Estimates, from a fitted model

Columns: ML-estimated heat of formation [eV/atom]; ML-estimated volume per atom [Å³]; ML-estimated elastic modulus [GPa]; ML-estimated bulk modulus [gigapascals]; ML-estimated Debye temperature [K]
ClGaO -1.89 18.45 53 32 280
Ho$_{2}$Pt$_{2}$O$_{7}$ -2.24 11.88 232 220 398
ZnC6 0.15 9.58 252 140 599
CsSn0.7Ge0.3Br3 -1.35 37.9 21.0 17 136
Tl$_{2}$Fe$_{3}$NiCl$_{10}$ -1.15 24.1 26.9 22 178
chromium tritelluride -0.27 26.8 52 39 184
Ho$_{3}$In$_{5}$ -0.60 24.9 71 65 194
NiSiO3 -2.38 10.12 200 140 663